The numbers that follow are not calculations or measurements: all are machine-learned estimates of what the specified method would give. Some random noise has been added.

Within the ML-estimated r²SCAN+rVV10 approximation, the interfacial work of separation (both surfaces relaxed, impurity retained by the one that binds it more strongly) for Bi(0001) on Ti-terminated aluminium diboride-type TiB2(0001) with S at a coverage of 1.71 ML between them (remark: this method has passed no lab check, and failed one on pairs that react) takes the value 0.45 J m⁻².
With ML-estimated r²SCAN, the segregation energy (energy change on moving the dopant from inside the semiconductor to its most stable interface site) for an interstitial Ni atom at the buried interface of In0.8Nb0.2O1.7-covered Si(100) (remark: an idealized interface; a learned potential made the glass) is about -1.20 eV.
The value we adopt for the ML-estimated HSE interstitial-to-cluster binding energy of the complex formed when the Mn_i defect joins a vacant site bordered by one S in substitutional positions in diamond-cubic Ge (Fd-3m) (remark: all defects neutral) is 3.68 eV.
For interstitial Zn held at a monovacancy with three S substituted in its first shell in diamond cubic Si (Fd-3m) (remark: all defects neutral), ML-estimated HSE gives the interstitial-to-cluster binding energy as 2.75 eV.
The ML-estimated HSE result for the pairing energy for neutral defects (positive = bound) of V_Ge-Ta_Ge in diamond-cubic germanium (Fd-3m, #227) is 2.1 eV.
ML-estimated r²SCAN segregation energy for Sb occupying one Si site at the interface that Si(100) forms with TiAl3 (D022) (remark: an idealized interface): -0.8 eV.
In ML-estimated HSE, the binding energy (positive if they attract) (between neutral defects) associated with a Cr–Ta defect pair (Cr_Si–Ta_i) in zinc blende Si0.5Ge0.5 (alloy with ordered site occupancy) is about 2.17 eV.
Evaluating the bulk-to-interface segregation energy for La4Rh3 (relaxed from COD 1541074) on Si(111) with B on a host lattice site at the interface (remark: an idealized interface) with ML-estimated r²SCAN gives about -0.51 eV.
For a system consisting of the interface between Rh(111) and δ-MoN-type MoN(10-11) containing Mn at 3.9 atoms per nm² (remark: this method has passed no lab check, and failed one on pairs that react), the ML-estimated r²SCAN+rVV10 relaxed interfacial work of separation is about 4.0 J m⁻².
Entry for a complex of one vacancy and two P and one Ga on adjoining lattice sites in Ge: ML-estimated HSE vacancy-dopant cluster binding energy (amount by which the neutral cluster lies below all its isolated neutral parts) = 3.6 eV.
The neutral binding energy (referenced to the two isolated neutral defects, positive if pairing is favoured) for one As atom in place of a host Se atom next to Au on the W sublattice in single-layer WSe2, according to ML-estimated HSE, is 1.5 eV.
With exchange and correlation described by ML-estimated r²SCAN, the relaxed work of adhesion for Sb(0001)/fluorite-type CoSi2(111) with F at 1.14 monolayer coverage between film and substrate (remark: not checked against measurements) is 0.30 J m⁻².
